triclinic Mg2WN6O19 in P-1, no. 2, W(N) / ML-r²SCAN with HSE06 band edges (remark: further charges may be stable) / E(1+/0) - E_VBM 2.84 eV
Ni11ZnSc2Te4 in P4mm / ML-r2SCAN meta-GGA / ΔHf -0.36 eV atom⁻¹
VB on AlP(001) / ML-r²SCAN with HSE06 band edges (remark: this method failed a lab check) / electron Schottky barrier 0.70 eV
Pm-3m YPt3(110) on R-3m RbTmS2(10-14) / ML-r²SCAN+rVV10 with HSE06 band edges (remark: this method failed a lab check; 4f levels left out) / electron Schottky barrier 1.18 eV
monoclinic Y5Nb2O12 (yttrium niobium oxide) in C2/m, no. 12, V(Y) migration, ion charge: 3, path: the easiest / ML-r²SCAN on a learned potential's paths / migration barrier 2.98 eV
monoclinic PdMgCrF7 (palladium magnesium chromium fluoride) in P2_1/c, no. 14 / ML-r²SCAN+U / electron effective mass 14.7 m₀
monoclinic Sn2Tb7O6 (tin terbium oxide) in C2/m, no. 12 / ML-r2SCAN meta-GGA (remark: 4f levels left out) / estimated band gap 0.00 eV
monoclinic Lu2GeO5 in C2/c, no. 15, Zr(Lu) / ML-HSE06 hybrid DFT (remark: further charges may be stable) / E(1+/0) - E_VBM 5.11 eV